Calculated results with some random noise added

We ran approximate HSE06 on one N atom in an interstitial position immediately neighbouring Sn substituting for Hf in baddeleyite-type HfO2 (remark: Sn_Hf–N_i(+5) may not be converged) and found that its +5/+3 charge-state transition energy above the VBM is 0.34 eV.